Approximate values from a learned model for known or invented materials (not first-principles results):

SrGe(VO4)2 (space group C2/m, #12) by ML-r2SCAN => Debye temperature 450 K
CdCuZrTe3 (space group C2/m, #12) by ML-r2SCAN+rVV10 => Debye temperature 193 K
Zn3In3SbP2Se3 (space group C2/m) by ML-r2SCAN+rVV10 => Debye temperature 252 K
Ti3PN2 (space group P6_3/mmc, #194) by ML-r2SCAN => Debye temperature 767 K